Machine-learning estimates for known or invented materials (not calculations)

| Crystal | Symmetry | Functional | Root-mean-square Fermi velocity [×10⁵ m/s] |
|---|---|---|---|
| Ag2BaGa6 | Immm | ML-DFT-r2SCAN | 7.28 |
| CuHf2Sm2 | C2/m | ML-DFT-r2SCAN | 2.38 |
| Sr2Mn4Ga3Sn | P-4m2 | ML-DFT-r2SCAN | 3.76 |
| Al3Au4Mg | Cm | ML-DFT-r2SCAN | 9.8 |
| AuRe3Ta7 | I4mm | ML-DFT-r2SCAN | 4.79 |
| CaMg4Sc | F-43m | ML-DFT-r2SCAN | 4.92 |
| AlIr6Y5 | Immm | ML-DFT-r2SCAN | 5.98 |
| Au18Mg2Ni25Ta12Zr3 | P4mm | ML-DFT-r2SCAN | 3.36 |
| IrPd14WZn | Cc | ML-DFT-r2SCAN | 2.28 |
| Ga5In4Sn | P4/nmm | ML-DFT-r2SCAN | 11.2 |
| Er6VBi2 | Pnma | ML-r²SCAN+rVV10 | 2.09 |
| BLaNi3Zn | P6/mmm | ML-DFT-r2SCAN | 4.18 |
| Mg2Rh2Si | C2/c | ML-DFT-r2SCAN | 4.72 |
| Ba5S5V | C2/m | ML-r²SCAN+rVV10 | 1.90 |
| B17Ba2CuIr5Os12 | R3m | ML-DFT-r2SCAN | 2.54 |
| HRu3 | P-3m1 | ML-DFT-r2SCAN | 5.94 |
| Ni3Si3Ta2 | Amm2 | ML-DFT-r2SCAN | 2.45 |
| Ag3Ca6Ga2Sn2 | Pmm2 | ML-DFT-r2SCAN | 4.60 |
| CaGa2Ge2 | P-3m1 | ML-DFT-r2SCAN | 6.05 |
| Cr4RuW | F-43m | ML-DFT-r2SCAN | 2.75 |
| As2CoTa6 | Imm2 | ML-DFT-r2SCAN | 2.84 |
| VZn3 | I4/mmm | ML-DFT-r2SCAN | 3.64 |
| FeNi8RuTa10 | R3m | ML-DFT-r2SCAN | 1.92 |
| Al3In2NbSr5 | P-6m2 | ML-DFT-r2SCAN | 2.77 |
| Al3Nb3Pt2 | Pmm2 | ML-DFT-r2SCAN | 3.09 |
| In5RhY | P4/mmm | ML-DFT-r2SCAN | 8.3 |
| Li2SnZn | Fm-3m | ML-DFT-r2SCAN | 11.5 |
| BaCa2Pd12S3 | P4/mmm | ML-DFT-r2SCAN | 2.79 |
| AsGeLa4Mg | Cmcm | ML-r²SCAN+rVV10 | 2.50 |
| PtSSe | P3m1 | ML-r²SCAN+rVV10 | 3.72 |
| Ca2Pt9Si | P4/mmm | ML-DFT-r2SCAN | 3.59 |
| Lu3PdCu2 | Cmmm | ML-DFT-r2SCAN | 5.80 |